At the ML-DFT (r2SCAN) level, Y4Ni3Sn4 (space group R3) shows a plasma frequency of 2.14 eV.
According to ML-DFT (r2SCAN), a (101) slab of SrRu2As2 (space group Fddd) has a surface energy of 1.05 J/m2.
According to ML-r2SCAN+rVV10, quasi-harmonic to first order, wurtzite-stannite Cu2MgSiS4 has a mean linear thermal expansion at 300 K by r2SCAN of 9.0 10⁻⁶/K.
According to ML-DFT (r2SCAN), a (001) slab of Cr7(PO4)6 (space group P-1) has a surface energy of 0.75 J/m2.
According to ML-DFT (r2SCAN), a neutral Te-site vacancy in Sn8O8(TeO4)(SO4)7 (space group C2) (tellurium-rich environment) has a formation energy of 8.98 eV.
At the ML-DFT (r2SCAN) level, a (11-21) slab of InTi5 (space group P-62m) shows a surface energy of 1.87 J/m2.
At the ML-DFT (r2SCAN) level, Rb2PdO2 (space group Immm) shows a shear modulus of 21.5 GPa.
According to ML-HSE06 + spin-orbit coupling, the In0.75Ga0.25P/AlAs0.1875P0.8125 interface (substrate: GaAs(001)) (remark: this method failed a lab check) has an electron barrier from the first layer into the second of -0.17 eV.
At the ML-HSE06 with spin-orbit coupling where it matters level, BaCaEr2Cu2S6 (space group P4/nmm) shows a mean electron effective mass of 0.50 m_e.
At the ML-r2SCAN+rVV10 with HSE06 band edges level, monolayer MoSe2 on Ti2CCl2 (remark: this method failed a lab check) shows an electron barrier of 0.92 eV.
At the ML-DFT (r2SCAN) level, NaTlIrF6 (space group P-31c) shows a mean electron effective mass of 36 m_e.
At the ML model of a dielectric-dependent hybrid + spin-orbit coupling level, the SrSnO3/PbHf0.25Ti0.75O3 interface (substrate: GdScO3(001)) (remark: this method failed a lab check) shows an electron barrier from the first layer into the second of -0.36 eV.
According to ML-DFT (r2SCAN), a (113) slab of Hf2VAl (space group P4/mmm) has a work function of 3.91 eV.
According to ML-r2SCAN+D3, glassy Ge83Si17 (remark: a learned potential made the glass) has a formation energy of -0.22 eV/atom.
According to ML-r2SCAN+rVV10 with HSE06 band edges, cubic LaAlO3(100) with a cubic InP(110) overlayer, lattice match 2 has a valence offset (film less substrate) of 2.35 eV.
According to ML-r2SCAN with HSE06's shift, glassy Te59In26Ge15 (remark: a learned potential made the glass; this method failed a lab check) has a predicted Tauc gap of 0.69 eV.